At the ML-r²SCAN with HSE06's shift level, amorphous Ta58Ge27Cu15 oxide (remark: a learned potential made the glass; this method failed a lab check) shows an estimated band gap energy by the Tauc method of 4.58 eV.